Crystal & Theory & Remark & Barrier height for holes going from PbTiO$_3$ to KNbO$_3$ [eV] \\
\hline
interface of PbTiO$_3$ with KNbO$_3$ on a (001) CaZr$_{0.25}$Hf$_{0.75}$O$_3$ substrate & an ML model of a dielectric-dependent hybrid with spin–orbit coupling & this method failed a lab check & 0.93 \\